Properties predicted by machine learning for real and hypothetical materials.

Calculations on a Si-on-Se antisite (Si_{Se}) in Ca2Se4Si in Pnma with ML-HSE06 (remark: further charges may be stable) yield a transition level above valence band (0/-1) of 2.37 eV.
Calculations on N substituting for O (N_{O}) in LaO6Se2Tl in C2/c with ML-r²SCAN with HSE06 band edges (remark: further charges may be stable) yield a transition level above valence band (0/-1) of 1.71 eV.
With ML-DD-RSH-CAM, we obtain for La on Zr's site in Sr2Zr3O8 in C2/m (remark: further charges may be stable) a transition level above valence band (0/-1) of 2.28 eV.
With ML-DD-RSH-CAM, we obtain for an iron substitutional on dysprosium in DyBi2O4I in P4/mmm, tetragonal (remark: further charges may be stable; 4f levels left out) a transition level above valence band (0/-1) of 1.52 eV.
Calculations on a vacancy on the Au sublattice (V_{Au}) in AuCuGaInTe4 in I-4 with ML-DD-RSH-CAM (remark: further charges may be stable) yield a transition level above valence band (0/-1) of 0.00 eV.
With ML-HSE06, we obtain for Cl substituting for O (Cl_{O}) in Ca2NbNdO6 in Pc (remark: further charges may be stable; 4f levels left out) a transition level above valence band (0/-1) of 4.68 eV.
With ML-HSE06, we obtain for C substituting for O (C_{O}) in Al3Ge2O14SbSr3 in P321 (remark: further charges may be stable) a transition level above valence band (0/-1) of 3.56 eV.
Calculations on the Ga self-interstitial (Ga_{i}) in GaNbO12Ta4 in P-1 with ML-DD-RSH-CAM (remark: further charges may be stable) yield a transition level above valence band (0/-1) of 1.77 eV.
With ML-HSE06, we obtain for O substituting for Sb (O_{Sb}) in AlHf2Pd2Sb in I-42d (remark: further charges may be stable) a transition level above valence band (0/-1) of 0.31 eV.
With ML-r²SCAN+rVV10 with HSE06 band edges, we obtain for Li substituting for Cd (Li_{Cd}) in Cd2MgSe4Zn in I-4 (remark: further charges may be stable) a transition level above valence band (0/-1) of 0.33 eV.
With ML-r²SCAN+rVV10 with HSE06 band edges, we obtain for Cl substituting for O (Cl_{O}) in C19H20O in Cmc2_1 (remark: further charges may be stable) a transition level above valence band (0/-1) of 4.40 eV.
Calculations on Te on Al's site in Al2Te3 in Cc with ML-r²SCAN+rVV10 with HSE06 band edges (remark: further charges may be stable) yield a transition level above valence band (0/-1) of 0.65 eV.
Calculations on Hg substituting for Ba (Hg_{Ba}) in BaGeO3 in C2/c with ML-HSE06 (remark: further charges may be stable) yield a transition level above valence band (0/-1) of 4.02 eV.
With ML-DD-RSH-CAM, we obtain for Ni substituting for Bi (Ni_{Bi}) in Bi2Te3 in R-3m (remark: further charges may be stable) a transition level above valence band (0/-1) of 0.10 eV.
With ML-DD-RSH-CAM, we obtain for a vacancy on the Se sublattice (V_{Se}) in Mg2SeTe in P3m1 (remark: further charges may be stable) a transition level above valence band (0/-1) of 3.23 eV.
Calculations on Mo on Tc's site in KTcO4 in I41/a with ML-DD-RSH-CAM (remark: further charges may be stable) yield a transition level above valence band (0/-1) of 4.14 eV.
Calculations on N substituting for O (N_{O}) in Ag2BrO3P in C2/c with ML-r²SCAN with HSE06 band edges (remark: further charges may be stable) yield a transition level above valence band (0/-1) of 1.29 eV.
Calculations on N substituting for Se (N_{Se}) in Rb2SSe2Sn in P-1 with ML-HSE06 (remark: further charges may be stable) yield a transition level above valence band (0/-1) of 1.72 eV.
With ML-r²SCAN+rVV10 with HSE06 band edges, we obtain for Al substituting for Sn (Al_{Sn}) in kesterite Ag2SnTe4Zn (remark: further charges may be stable) a transition level above valence band (0/-1) of 0.03 eV.
Calculations on Cl on O's site in CaBr2·6H2O in P321 with ML-r²SCAN+rVV10 with HSE06 band edges (remark: further charges may be stable) yield a transition level above valence band (0/-1) of 2.62 eV.
With ML-HSE06, we obtain for N substituting for O (N_{O}) in Ga4O15Sm6 in R3 (remark: further charges may be stable; 4f levels left out) a transition level above valence band (0/-1) of 1.80 eV.
Calculations on a vacancy on the Ag sublattice (V_{Ag}) in AgAl2AsTe2 in Pnma with ML-HSE06 (remark: further charges may be stable) yield a transition level above valence band (0/-1) of 0.07 eV.
With ML-r²SCAN with HSE06 band edges, we obtain for N substituting for S (N_{S}) in AlCu2GaS2Se2 in C2 (remark: further charges may be stable) a transition level above valence band (0/-1) of 0.48 eV.
Calculations on Ni substituting for In (Ni_{In}) in BaIn4O7 in Pnma with ML-HSE06 (remark: further charges may be stable) yield a transition level above valence band (0/-1) of 1.35 eV.